{"compound": "YPGe", "space_group": "P63/mmc", "method": "ML-r²SCAN", "ħω_p [eV]": 4.34}
{"compound": "amorphous Si75Ti15Ta10 oxide", "method": "ML-HSE06", "remark": "a learned potential made the glass", "predicted energy gap including band tails [eV]": 5.07}
{"compound": "K0.5Na0.5NbO3/Sr0.5Ca0.5HfO3 on LaInO3(001)", "method": "an ML model of a dielectric-dependent hybrid+SOC", "remark": "this method failed a lab check", "conduction-band edge of Sr0.5Ca0.5HfO3 above that of K0.5Na0.5NbO3 [eV]": 3.02}
{"compound": "barium gold silicide Ba2Au3Si", "space_group": "Fmmm", "system": "(110)-oriented surface", "method": "ML-r²SCAN", "adsorption energy of OOH calculated with the r²SCAN functional [eV]": 2.00}